Machine-learning estimates, not calculations

1. zinc-blende ZnTe, diffusing Co interstitials [+3]: ML-HSE06 migration barrier 0.9 eV